Machine-learning estimates, not calculations

cubic cobalt monosilicide (110)/α-SrTa₂O₆(001) / ML-estimated r2SCAN+rVV10 (remark: this method failed a lab check: work of separation) / work of separation 1.08 J/m²